Estimated by a model fitted to DFT

| crystal | functional | remark | result |
|---|---|---|---|
| In(101) in contact with Sn-ended Zr2SnC(0001) | estimated r²SCAN+rVV10 | this method has passed no lab check, and failed one on pairs that react | reversible work per unit area to separate the interface into two free surfaces 1.42 J/m2 |
| LaZn5(0001) deposited on YbIn(111) | estimated r²SCAN+rVV10 | - | work per unit area to separate the interface into two free surfaces 2.63 J/m2 |
| Pt3Sn(111) in contact with HfGeO4(112) | estimated r²SCAN+rVV10 | this method failed a lab check: a work of adhesion's change between two substrates | reversible work per unit area to separate the interface into two free surfaces 1.31 J/m2 |
| VIr3(110) deposited on Au(100) | estimated r²SCAN+rVV10 | - | work per unit area to separate the interface into two free surfaces 3.64 J/m2 |
| F-43m GaAs(110) on Pbca PdS2(001) | estimated r²SCAN+rVV10 | - | work per unit area to separate the interface into two free surfaces 0.28 J/m2 |
| NiAl(110) in contact with VN(001) | estimated r²SCAN+rVV10 | this method has passed no lab check, and failed one on pairs that react | reversible work per unit area to separate the interface into two free surfaces 1.56 J/m2 |
| PrPt2(100) deposited on Al(100) | estimated r²SCAN+rVV10 | - | work per unit area to separate the interface into two free surfaces 3.49 J/m2 |
| Pm-3m MgAg(100) on Im-3m Nb(111) | estimated r²SCAN+rVV10 | - | work per unit area to separate the interface into two free surfaces 2.8 J/m2 |
| Ce(111) in contact with YF3(010) | estimated r²SCAN+rVV10 | this method failed a lab check: a work of adhesion's change between two substrates | reversible work per unit area to separate the interface into two free surfaces 0.74 J/m2 |
| PdCoO2(0001) deposited on LaGa2(0001) | estimated r²SCAN+rVV10 | - | work per unit area to separate the interface into two free surfaces 5.21 J/m2 |
| Ba2ZrO4(001) deposited on BaMgF4(010) | estimated r²SCAN+rVV10 | - | work per unit area to separate the interface into two free surfaces 0.73 J/m2 |
| Pbam Ru5Si3(010) on P63mc GaN(10-10) | estimated r²SCAN+rVV10 | this method failed a lab check: work of separation | work per unit area to separate the interface into two free surfaces 2.49 J/m2 |
| Mg2PN3(100) deposited on RuGa2(001) | estimated r²SCAN+rVV10 | - | work per unit area to separate the interface into two free surfaces 1.22 J/m2 |
| Ir3Si4(100) deposited on LaRh2(100) | estimated r²SCAN+rVV10 | - | work per unit area to separate the interface into two free surfaces 3.84 J/m2 |
| Ir(100) deposited on Pt(100) | estimated r²SCAN+rVV10 | - | work per unit area to separate the interface into two free surfaces 6.04 J/m2 |
| LaZn5(10-10) deposited on LiBr(100) | estimated r²SCAN+rVV10 | this method failed a lab check: work of separation | work per unit area to separate the interface into two free surfaces 0.52 J/m2 |